## tetragonal CuInGeS4 in I-4, No. 82, (110) surface plane
ML-RPBE results
adsorption energy of H by RPBE: 0.04 eV

## tetragonal RhPt5 in P4/mmm, No. 123, (102) surface plane
an ML model of the study of adsorption in HSE06+D4 (starting from r2SCAN's structures) results
adsorption energy of NH3 by HSE06+D4: -1.42 eV

## monoclinic Ag5Zr2 in C2/c, No. 15, (010) surface plane
ML-RPBE results
adsorption energy of C by RPBE: 1.89 eV

## monoclinic AlNiSi2 in P21/m, No. 11, (100) surface plane
ML-BEEF-vdW, on RPBE's structures results
adsorption energy of CO by BEEF-vdW: -0.66 eV

## orthorhombic SrCu2P2 in Pnma, No. 62, (210) surface plane
an ML model of the study of adsorption in HSE06 (starting from r2SCAN's structures) results
adsorption energy of O by HSE06: -0.15 eV

## triclinic holmium chromate(V) in P1, No. 1, (102) surface plane
ML-RPBE results
adsorption energy of OH by RPBE: 0.29 eV

## hexagonal Cr3Se4 in P63/m, No. 176, (0001) surface plane
ML-r2SCAN meta-GGA results
adsorption energy of H by r2SCAN: -0.01 eV

## hexagonal Ca2Fe3Ga in P63/mmc, No. 194, (10-10) surface plane
ML-r2SCAN meta-GGA results
adsorption energy of O by r2SCAN: -2.49 eV

## Al3GaFe3Pd12 in P42/nmc, (001) surface
an ML model of the study of adsorption in HSE06+D4 (starting from r2SCAN's structures) results
adsorption energy of OH by HSE06+D4: -0.21 eV

## tetragonal MoPd3 in I4/mmm, No. 139, (114) surface plane
ML-r2SCAN meta-GGA results
adsorption energy of H by r2SCAN: -0.68 eV

## GaAs in F-43m, (110) surface
ML-RPBE results
adsorption energy of CO by RPBE: -0.20 eV

## hexagonal GdAu2Zn3 in P6/mmm, No. 191, (10-10) surface plane
an ML model of the study of adsorption in HSE06+D4 (starting from r2SCAN's structures) results
adsorption energy of H by HSE06+D4: -0.61 eV

## orthorhombic ZrScMn2B6 in Cmcm, No. 63, (001) surface plane
ML-BEEF-vdW, on RPBE's structures results
adsorption energy of O by BEEF-vdW: -2.06 eV

## monoclinic LaZnAl in C2/m, No. 12, (201) surface plane
ML-r2SCAN meta-GGA results
adsorption energy of Cl by r2SCAN: -2.57 eV

## perovskite cadmium hafnate, (121) surface plane
ML-RPBE results
adsorption energy of H by RPBE: 0.03 eV

## orthorhombic Pd4SeS2O in Cmcm, No. 63, (041) surface plane
ML-r2SCAN meta-GGA results
adsorption energy of N by r2SCAN: 1.36 eV

## InAl3O6 in P-1, (010) surface
an ML model of the study of adsorption in HSE06+D4 (starting from r2SCAN's structures) results
adsorption energy of CO by HSE06+D4: -0.34 eV

## tetragonal PdPt4Ag in P4/mmm, No. 123, (110) surface plane
an ML model of the study of adsorption in HSE06 (starting from r2SCAN's structures) results
adsorption energy of H by HSE06: -0.78 eV

## trigonal La3Te2 in P-3m1, No. 164, (20-21) surface plane
ML-r2SCAN meta-GGA results
adsorption energy of CO by r2SCAN: -2.82 eV

## Ti3Ta3Si4 in Amm2, (102) surface
ML-BEEF-vdW, on RPBE's structures results
adsorption energy of H by BEEF-vdW: -1.05 eV

## Zr3N2 in R-3m, (10-14) surface
ML-r2SCAN meta-GGA results
adsorption energy of H by r2SCAN: -1.34 eV

## tetragonal Cd7In3Ag14Sn7BiTe29 in I-42m, No. 121, (001) surface plane
ML-r2SCAN meta-GGA results
adsorption energy of Cl by r2SCAN: -0.40 eV

## CrNiIr in Imm2, (001) surface
an ML model of the study of adsorption in HSE06 (starting from r2SCAN's structures) results
adsorption energy of CH3 by HSE06: 0.25 eV

## orthorhombic In2TeS4 in Pmma, No. 51, (011) surface plane
an ML model of the study of adsorption in HSE06+D4 (starting from r2SCAN's structures) results
adsorption energy of C by HSE06+D4: 4.48 eV